Estimates for ideal, clean interfaces

film of Ca (110) [Fm-3m] on CaF2 (110) [Fm-3m] by ML-predicted r2SCAN+rVV10 (remark: this method failed a lab check: work of separation) -> interface separation energy 1.27 J/m^2
Bi (0001) on MoC (10−11) (tungsten carbide structure) by ML-predicted r2SCAN+rVV10 (remark: this method has passed no lab check, and failed one on pairs that react) -> work of interfacial separation per unit area 1.35 J/m^2
Fd-3m TiW(110) [bcc (110)] on Pm-3m TiIr3(110) by ML-predicted r2SCAN+rVV10 -> interface separation energy 5.77 J/m^2
film of Fe (100) [Im-3m] on LuNiSb (100) [F-43m] by ML-predicted r2SCAN+rVV10 (remark: this method failed a lab check: work of separation) -> interface separation energy 2.66 J/m^2
film of PdAs2 (100) [Pa-3] on Rh2S3 (100) [Pbcn] by ML-predicted r2SCAN+rVV10 (remark: this method failed a lab check: work of separation) -> interface separation energy 1.64 J/m^2
film of HfB2 (0001) [P6/mmm] on CoAl (110) [Pm-3m] by ML-predicted r2SCAN+rVV10 -> interface separation energy 4.7 J/m^2
film of W (100) [Im-3m] on RbNdSe2 (10-14) [R-3m] by ML-predicted r2SCAN+rVV10 (remark: this method failed a lab check: work of separation) -> interface separation energy 1.67 J/m^2
film of SrSi6N8 (100) [Imm2] on SiC2N4 (100) [Pn-3m] by ML-predicted r2SCAN+rVV10 -> interface separation energy 1.76 J/m^2
film of NbP (103) [I4_1md] on ZrRu (100) [Pm-3m] by ML-predicted r2SCAN+rVV10 -> interface separation energy 4.1 J/m^2
film of V2AlC (10-10) [P6_3/mmc] on MgSb2O6 (101) [P4_2/mnm] by ML-predicted r2SCAN+rVV10 (remark: this method failed a lab check: work of separation) -> interface separation energy 2.06 J/m^2
film of TaRu (110) [P4/mmm] on Ta2N (0001) [P-31m] by ML-predicted r2SCAN+rVV10 -> interface separation energy 5.66 J/m^2
film of NbC (100) [Fm-3m] on Zr2Se (010) [Pnnm] by ML-predicted r2SCAN+rVV10 -> interface separation energy 2.38 J/m^2
film of HfRu (100) [Pm-3m] on SiC2N4 (100) [Pn-3m] by ML-predicted r2SCAN+rVV10 (remark: this method failed a lab check: work of separation) -> interface separation energy 2.59 J/m^2
film of HfMo2 (111) [Fd-3m] on BeF2 (10-10) [P3_121] by ML-predicted r2SCAN+rVV10 (remark: this method failed a lab check: work of separation) -> interface separation energy 1.39 J/m^2
film of TaSi2 (10-10) [P6_422] on CdTe (110) [F-43m] by ML-predicted r2SCAN+rVV10 (remark: this method failed a lab check: work of separation) -> interface separation energy 1.42 J/m^2
film of Au (110) [Fm-3m] on PtSi (100) [Pnma] by ML-predicted r2SCAN+rVV10 -> interface separation energy 2.58 J/m^2
film of C (0001) [P6_3/mmc] on SiC (110) [F-43m] by ML-predicted r2SCAN+rVV10 (remark: this method failed a lab check: work of separation) -> interface separation energy 0.4 J/m^2
Fm-3m ZrN(100) on Cmcm ScSi(010) by ML-predicted r2SCAN+rVV10 -> interface separation energy 1.5 J/m^2
film of Cu2CdSnTe4 (101) [I-42m] on ZnF2 (110) [P4_2/mnm] by ML-predicted r2SCAN+rVV10 -> interface separation energy 0.68 J/m^2
film of NbN (100) [Fm-3m] on Na2HgO2 (110) [I4/mmm] by ML-predicted r2SCAN+rVV10 (remark: this method failed a lab check: work of separation) -> interface separation energy 2.04 J/m^2
R-3m Sr2NBr(0001) on R-3m Sr2NI(0001) by ML-predicted r2SCAN+rVV10 -> interface separation energy 1.1 J/m^2
Im-3m Mo(110) on I-42d CuBSe2(110) by ML-predicted r2SCAN+rVV10 (remark: this method failed a lab check: work of separation) -> interface separation energy 2.47 J/m^2
I4/mmm WSi2(001) on Fm-3m KH(100) by ML-predicted r2SCAN+rVV10 (remark: this method failed a lab check: work of separation) -> interface separation energy 0.67 J/m^2
film of Ta2AlC (0001) [P6_3/mmc] on Ti6O (10-10) [P-31c] by ML-predicted r2SCAN+rVV10 -> interface separation energy 4.43 J/m^2